# Neural-network predictions for known or invented materials

The hydrogen interstitial (H_i) in Mg2ZnGeSe4 (space group I-4, no. 82) was studied in ML-r2SCAN with HSE06 band edges (remark: further charges may be stable), where its E(+/0) - E_VBM equals 0.6 eV.

ML ZrSe2/RhTe2 was studied in ML-r2SCAN+rVV10, where its work per unit area to rigidly separate the interface equals 0.3 J/m2.

Within ML-r2SCAN+rVV10, amorphous Zn60Ga26In14 oxide (remark: a learned potential made the glass) is found to have a Young's modulus of 97 GPa.

Within ML-r²SCAN, a (101)-oriented surface of SrBe2Sn6O9 (space group Pnma, no. 62) is found to have a specific surface energy of 0.4 J/m2.

Within ML-r²SCAN, Y2PtTe (space group Pmc21) is found to have a formation energy from the elements of -1.4 eV/atom.

La0.5Y0.5ScO3/LaYO3 on ScYO3(001) was studied in an ML model of a dielectric-dependent hybrid+SOC (remark: this method failed a lab check), where its valence band discontinuity ΔEv (positive if higher in the first layer) equals 0.0 eV.

Sb on S's site in AgInSeS (space group Cc) was studied in ML-r2SCAN+rVV10 with HSE06 band edges (remark: further charges may be stable), where its E(0/-) - E_VBM equals 0.9 eV.

PtSb (10-10) [P6_3/mmc] on CaTi2O4 (001) [Cmcm] was studied in ML-r2SCAN+rVV10 (remark: this method failed a lab check), where its work of separation per unit area equals 1.4 J/m2.